| formula | symmetry | system | method | remark | result |
|---|---|---|---|---|---|
| monoclinic Cu2HgSiTe2S2 | C2 | cobalt interstitial, at the allowed chemical potentials that minimize its formation energy | ML-r2SCAN with HSE06 band edges | further charges may be stable | formation energy (E_F = E_g/2) 1.91 eV |
| tetragonal SrLa2Al2O7 | I4/mmm | silver atom occupying a lanthanum lattice site, at the allowed chemical potentials that minimize its formation energy | ML-r2SCAN with HSE06 band edges | further charges may be stable | formation energy (E_F = E_g/2) 1.06 eV |
| triclinic BaCu(SO4)2 | P-1 | hydrogen interstitial, at the allowed chemical potentials that minimize its formation energy | ML-r2SCAN with HSE06 band edges | further charges may be stable | formation energy (E_F = E_g/2) 0.76 eV |
| Li8Ta2O9 | P-1 | N on O's site, in the growth that favours it most | ML-r2SCAN with HSE06 band edges | further charges may be stable | formation energy (E_F = E_g/2) 1.24 eV |
| tetragonal Ba2PoO4 | I4/mmm | germanium atom occupying a barium lattice site, at the allowed chemical potentials that minimize its formation energy | ML-r2SCAN with HSE06 band edges | further charges may be stable | formation energy (E_F = E_g/2) 2.75 eV |
| hexagonal LaAl3C3 | P6_3/mmc | aluminum on the lanthanum site, at the allowed chemical potentials that minimize its formation energy | ML-r2SCAN with HSE06 band edges | further charges may be stable | formation energy (E_F = E_g/2) 1.92 eV |
| BaTe2O5 | Pbcn | interstitial Ba, in the growth that favours it most | ML-r2SCAN with HSE06 band edges | further charges may be stable | formation energy (E_F = E_g/2) 3.72 eV |
| BeTiO3 | R3c | Be on Ti's site, in the growth that favours it most | ML-r2SCAN with HSE06 band edges | further charges may be stable | formation energy (E_F = E_g/2) 1.78 eV |
| tetragonal AgCuZnSnTe4 | I-4 | magnesium interstitial, at the allowed chemical potentials that minimize its formation energy | ML-r2SCAN+rVV10 with HSE06 band edges | further charges may be stable | formation energy (E_F = E_g/2) 1.69 eV |
| orthorhombic beryllium chloride | Ibam | manganese atom occupying a beryllium lattice site, at the allowed chemical potentials that minimize its formation energy | ML-r2SCAN+rVV10 with HSE06 band edges | further charges may be stable | formation energy (E_F = E_g/2) 0.61 eV |
| Bi3Al5O12 | Ia-3d | interstitial Cu | an ML model of the study of a defect (r2SCAN, against HSE06's band edges) | further charges may be stable | ΔH_f of the defect at E_F = E_VBM + E_g/2 in its most favorable growth limit 3.50 eV |
| rhombohedral CsTmS2 | R-3m | lanthanum atom occupying a sulfur lattice site, at the allowed chemical potentials that minimize its formation energy | ML-r2SCAN+rVV10 with HSE06 band edges | further charges may be stable | formation energy (E_F = E_g/2) 2.36 eV |
| tetragonal Bi2OS2 | P4/nmm | interstitial sulfur, at the allowed chemical potentials that minimize its formation energy | ML-r2SCAN+rVV10 with HSE06 band edges | further charges may be stable | formation energy (E_F = E_g/2) 1.76 eV |
| arsenopyrite-type RuSbS | - | ruthenium vacancy, at the allowed chemical potentials that minimize its formation energy | ML-r2SCAN with HSE06 band edges | further charges may be stable | formation energy (E_F = E_g/2) 2.34 eV |
| monoclinic Rb3CuO2 | P2_1/c | interstitial copper, at the allowed chemical potentials that minimize its formation energy | ML-r2SCAN with HSE06 band edges | further charges may be stable | formation energy (E_F = E_g/2) 1.58 eV |
| orthorhombic aluminum tungstate | - | mercury interstitial | an ML model of the study of a defect (r2SCAN, against HSE06's band edges) | further charges may be stable | ΔH_f of the defect at E_F = E_VBM + E_g/2 in its most favorable growth limit 2.02 eV |
| orthorhombic lithium metagermanate | Cmc2_1 | nitrogen atom occupying an oxygen lattice site, at the allowed chemical potentials that minimize its formation energy | ML-r2SCAN with HSE06 band edges | further charges may be stable | formation energy (E_F = E_g/2) 2.31 eV |
| rhombohedral Rb3Ag3As2 | R-3m | interstitial rubidium, at the allowed chemical potentials that minimize its formation energy | ML-r2SCAN+rVV10 with HSE06 band edges | further charges may be stable | formation energy (E_F = E_g/2) 1.58 eV |
| tetragonal ordered Mg0.5Zn0.5Se | I-42d | lithium atom occupying a zinc lattice site, at the allowed chemical potentials that minimize its formation energy | ML-r2SCAN+rVV10 with HSE06 band edges | further charges may be stable | formation energy (E_F = E_g/2) 0.10 eV |
| Ba3Te2O7 | C2/c | interstitial H | an ML model of the study of a defect (r2SCAN, against HSE06's band edges) | further charges may be stable | ΔH_f of the defect at E_F = E_VBM + E_g/2 in its most favorable growth limit 0.47 eV |
| Na2HfSi2O7 | P-1 | Mn on Si's site, in the growth that favours it most | ML-r2SCAN with HSE06 band edges | further charges may be stable | formation energy (E_F = E_g/2) 1.05 eV |
| orthorhombic yttria | Pnma | nitrogen atom occupying an oxygen lattice site, at the allowed chemical potentials that minimize its formation energy | ML-r2SCAN with HSE06 band edges | further charges may be stable | formation energy (E_F = E_g/2) 1.62 eV |
| monoclinic LaTe4O9 | C2/c | lanthanum vacancy, at the allowed chemical potentials that minimize its formation energy | ML-r2SCAN with HSE06 band edges | further charges may be stable | formation energy (E_F = E_g/2) 1.80 eV |
| tetragonal ordered Cd0.25Zn0.75Se | P-4m2 | indium atom occupying a cadmium lattice site, at the allowed chemical potentials that minimize its formation energy | ML-r2SCAN+rVV10 with HSE06 band edges | further charges may be stable | formation energy (E_F = E_g/2) -0.18 eV |
| monoclinic AgInTeSe | Cc | nitrogen atom occupying a tellurium lattice site, at the allowed chemical potentials that minimize its formation energy | ML-r2SCAN+rVV10 with HSE06 band edges | further charges may be stable | formation energy (E_F = E_g/2) 3.41 eV |
| monoclinic Li2ZnGeS4 | Pc | aluminum atom occupying a germanium lattice site, at the allowed chemical potentials that minimize its formation energy | ML-r2SCAN with HSE06 band edges | further charges may be stable | formation energy (E_F = E_g/2) 0.09 eV |
| AgZnInSe3 | Cm | Y on Ag's site, in the growth that favours it most | ML-r2SCAN+rVV10 with HSE06 band edges | further charges may be stable | formation energy (E_F = E_g/2) 1.93 eV |
| orthorhombic barium digermanide | - | zinc atom occupying a germanium lattice site, at the allowed chemical potentials that minimize its formation energy | ML-r2SCAN with HSE06 band edges | further charges may be stable | formation energy (E_F = E_g/2) 0.60 eV |
| tetragonal Ti2FePtSb2 | I-42d | germanium atom occupying an antimony lattice site, at the allowed chemical potentials that minimize its formation energy | ML-r2SCAN with HSE06 band edges | further charges may be stable | formation energy (E_F = E_g/2) 0.18 eV |
| KTaF6 | R-3 | Ta on K's site, in the growth that favours it most | ML-r2SCAN with HSE06 band edges | further charges may be stable | formation energy (E_F = E_g/2) -1.55 eV |
| cubic ordered Mg0.75Zn0.25Se | P-43m | chlorine interstitial, at the allowed chemical potentials that minimize its formation energy | ML-r2SCAN+rVV10 with HSE06 band edges | further charges may be stable | formation energy (E_F = E_g/2) 2.08 eV |
| tetragonal Zn3Ga2Cr12Se24 | I-4m2 | aluminum atom occupying a zinc lattice site, at the allowed chemical potentials that minimize its formation energy | ML-r2SCAN+rVV10 with HSE06 band edges | further charges may be stable | formation energy (E_F = E_g/2) -0.02 eV |